At the ML-r2SCAN+rVV10 level, cubic YPd3 (100) covered by B2 PrMg (111), fit 2 (remark: this method failed a lab check) shows a work of separation per unit area of 3.5 J/m^2. According to ML-r2SCAN+rVV10, Fm-3m KCl(100) on I41md NbP(101) (remark: this method failed a lab check) has a work of separation per unit area of 0.5 J/m^2. According to ML-r2SCAN+rVV10, P21/m Ir4Si5(100) on Pmn21 Ag3AsS4(010) (remark: this method failed a lab check) has a work of separation per unit area of 1.7 J/m^2. At the ML-r2SCAN+rVV10 level, cubic indium arsenide (110) covered by rutile iridium oxide (110), fit 2 (remark: this method failed a lab check) shows a work of separation per unit area of 1.7 J/m^2. According to ML-r2SCAN+rVV10, cubic SrPd2 (110) covered by hexagonal magnesium (10-10) (remark: this method failed a lab check) has a work of separation per unit area of 2.5 J/m^2. At the ML-r2SCAN+rVV10 level, trigonal CaMg2As2 (0001) covered by orthorhombic lanthanum gallate (110) (remark: this method failed a lab check) shows a work of separation per unit area of 1.2 J/m^2. According to ML-r2SCAN+rVV10, orthorhombic magnesium dititanate (001) covered by tetragonal thallium indium diselenide (110) (remark: this method failed a lab check) has a work of separation per unit area of 0.4 J/m^2. At the ML-r2SCAN+rVV10 level, Fd-3m YPt2(110) on Fm-3m Au(110) (remark: this method failed a lab check) shows a work of separation per unit area of 3.1 J/m^2. At the ML-r2SCAN+rVV10 level, tetragonal silver indium selenide (110) covered by monoclinic Ta2Te3 (20-1) (remark: this method failed a lab check) shows a work of separation per unit area of 0.2 J/m^2. According to ML-r2SCAN+rVV10, cubic NiMnSb (100) covered by CrB-type tantalum monoboride (010) (remark: this method failed a lab check) has a work of separation per unit area of 4.7 J/m^2. According to ML-r2SCAN+rVV10, rhombohedral germanium telluride (11-20) covered by hexagonal tungsten mononitride (10-10) (remark: this method failed a lab check) has a work of separation per unit area of 0.5 J/m^2. At the ML-r2SCAN+rVV10 level, rhombohedral bismuth telluride (0001) covered by orthorhombic chrome carbide (001) (remark: this method failed a lab check) shows a work of separation per unit area of 1.7 J/m^2.